Neural-network predictions for known or invented materials

At the ML-hybrid DFT (HSE06) level, CaSc2VO6 (P1) shows a predicted least direct gap of 3.07 eV.

According to ML-r2SCAN+U+rVV10, MoKCl₆ (C2/c) has a predicted least direct gap of 0.93 eV.

At the ML-r2SCAN+U level, Fe4Sb2Se6O21 (Pmm2) shows a predicted least direct gap of 1.91 eV.

At the ML-r2SCAN+rVV10 level, GaInCu₂Te₄ (I-4) shows a predicted least direct gap of 0.63 eV.